Within ML-r²SCAN+rVV10 with HSE06 band edges, a lithium(110) (Im-3m) contact to SrMg2N2(0001) (P-3m1) (remark: this method failed a lab check) is found to have an n-SBH of 1.0 eV. Within ML-DFT (r2SCAN), ScPtP in F-43m is found to have an electron band mass of 0.3 m0.